Surrogate-model predictions

Ce (001) in contact with CuAl2-structured Ta2B (101) by ML-predicted r²SCAN+rVV10 (remark: this method has passed no lab check, and failed one on pairs that react) → work of separation 3.43 J m⁻²
hexagonal NbN (10-10)/hcp Er (10-10) by ML-predicted r²SCAN+rVV10 → work of separation 3.67 J m⁻²
Au (001) in contact with cubic perovskite-structured KTaO3 (110) by ML-predicted r²SCAN+rVV10 (remark: this method failed a lab check: a work of adhesion's change between two substrates) → work of separation 0.64 J m⁻²
K (110) in contact with lithium niobate-structured LiNbO3 (11−20) by ML-predicted r²SCAN+rVV10 (remark: this method failed a lab check: a work of adhesion's change between two substrates) → work of separation 0.91 J m⁻²
cubic TmAu (111)/hexagonal SrAg5 (0001) by ML-predicted r²SCAN+rVV10 → work of separation 2.14 J m⁻²
hexagonal Pd2Si (0001)/monoclinic Sr2Ru3O10 (100) by ML-predicted r²SCAN+rVV10 → work of separation 1.88 J m⁻²
C2/c Pd5B2(100) on R-3c InF3(01-12) by ML-predicted r²SCAN+rVV10 (remark: this method failed a lab check: work of separation) → work of separation 1.12 J m⁻²
cubic Cu3Au (110)/orthorhombic Ba2ZnSb2 (011) by ML-predicted r²SCAN+rVV10 (remark: this method failed a lab check: work of separation) → work of separation 1.76 J m⁻²
cubic LuPd (110)/cubic BaTe (100) by ML-predicted r²SCAN+rVV10 (remark: this method failed a lab check: work of separation) → work of separation 1.1 J m⁻²
Pnma SnSe(100) on C2/m AlNbO4(20-1) by ML-predicted r²SCAN+rVV10 → work of separation 0.26 J m⁻²
R-3m Sr3V2O8(01-12) on R-3c LaAlO3(11-20) by ML-predicted r²SCAN+rVV10 → work of separation 1.19 J m⁻²
orthorhombic BaPdS2 (110)/spinel Ag2MoO4 (111) by ML-predicted r²SCAN+rVV10 → work of separation 0.95 J m⁻²
tetragonal MgSiAs2 (001)/tetragonal AlGaAs2 (001) [zincblende (100)] by ML-predicted r²SCAN+rVV10 → work of separation 1.47 J m⁻²
Ba (110) in contact with B-terminated aluminium diboride-structured ScB2 (11−21) by ML-predicted r²SCAN+rVV10 (remark: this method has passed no lab check, and failed one on pairs that react) → work of separation 2.31 J m⁻²
rhombohedral SbI3 (01-12)/tetragonal PtS (112) by ML-predicted r²SCAN+rVV10 → work of separation 0.72 J m⁻²
kesterite Cu2ZnSnS4 (100)/cubic Ar (100) by ML-predicted r²SCAN+rVV10 → work of separation 0.15 J m⁻²